Note: every value here is a machine-learned estimate of the named method's result; none was calculated or measured. Some random noise has been added.

Note on the C_i defect bound to a vacancy whose nearest neighbours include four As in diamond-cubic Ge (Fd-3m): interstitial trapping energy (energy before capture minus energy after, neutral charge states throughout) with ML-estimated HSE06 is about 0.3 eV.
For the pairing energy (energy released on pairing) for neutral defects of an Ag–Hf defect pair (Ag$_\text{i}$–Hf$_\text{i}$) in zinc blende SiGe (F-43m, cubic, an ordered alloy), ML-estimated HSE06 yields 1.0 eV.
We report the ML-estimated HSE06 E_bind (neutral defects, energy cost of separating the pair) for the Cr_Si-Ge_Si complex in diamond cubic Si as 0.2 eV.
The entry for the complex formed when an extra niobium atom between lattice sites joins the vacancy-centred SbV cluster in silicon records the ML-estimated HSE06 capture energy (drop in energy on adding one neutral interstitial to the neutral cluster) as about 3.0 eV.
Using ML-estimated HSE06, we find that the complex binding energy for neutral defects (positive = bound) for the Sb-Cr pair (Sb_Ge–Cr_Ge) in zinc-blende Si0.5Ge0.5 (alloy with ordered site occupancy) is 1.6 eV.
The ML-estimated HSE06 result for the binding energy of the complex for neutral pair from neutral constituents (positive means attraction) of Bi on Si's site next to F on Si's site in zinc-blende SiGe (F-43m, an ordered alloy) is 1.3 eV.
As for a W interstitial defect paired with substitutional N (W_i–N_Ge) in Ge, the binding energy (positive if they attract) (between neutral defects) with ML-estimated HSE06 comes out at 3.35 eV.
The complex binding energy (positive = bound) for neutral pair from neutral constituents obtained with ML-estimated HSE06 for Fe at an interstitial site adjacent to a substitutional Au atom in Ge (germanium) is 1.2 eV.
If you need the association energy for neutral pair from neutral constituents (energy cost of separating the pair) for a defect pair of a copper interstitial and a ruthenium interstitial in diamond cubic silicon (Fd-3m), ML-estimated HSE06 gives 0.2 eV.
For the neutral-interstitial binding energy for a single As3V defect in diamond cubic Si (Fd-3m) with the boron interstitial attached, the ML-estimated HSE06 value is 4.81 eV.
The entry for the silver interstitial held at a cluster of two In substituted next to a vacancy in silicon-I records the ML-estimated HSE06 capture energy (drop in energy on adding one neutral interstitial to the neutral cluster) as 3.1 eV.
The ML-estimated HSE06 functional places the binding energy E_b (energy released on pairing) for neutral defects for a substitutional Cu dopant adjacent to a substitutional Li dopant in elemental silicon-I at about 1.6 eV.
Within the ML-estimated HSE06 approximation, the interstitial trapping energy (energy before capture minus energy after, neutral charge states throughout) for the defect in diamond-cubic germanium (#227) made by adding an extra silver atom between lattice sites to the Bi3V cluster takes the value 1.5 eV.
In this work, the Eb for neutral pair from neutral constituents (energy cost of separating the pair) for the Na–Ag complex (Na_{Si}–Ag_{Si}) in diamond cubic Si (Fd3̄m) at the ML-estimated HSE06 level is 1.46 eV.
Going by ML-estimated HSE06, the pair binding energy (positive if bound) for neutral pair from neutral constituents for Se_Ge–Bi_Ge in Ge should be 1.0 eV.
At the ML-estimated HSE06 level, the binding energy (positive if they attract) (between neutral defects) for B_i-O_i in zinc-blende Si0.5Ge0.5 (F-43m, alloy in an ordered configuration) is 1.8 eV.
Within ML-estimated HSE06, the E_b for neutral defects (energy released on pairing) for a defect pair of substitutional N and vanadium at an interstitial site in diamond cubic silicon comes to 2.6 eV.
For cadmium incorporated on the germanium sublattice paired with a fluorine interstitial defect (Cd_Ge–F_i) in zinc-blende Si0.5Ge0.5 (F-43m, #216, an ordered alloy), the binding energy for neutral pair from neutral constituents (isolated defects minus complex) at the ML-estimated HSE06 level of theory is about 1.74 eV.
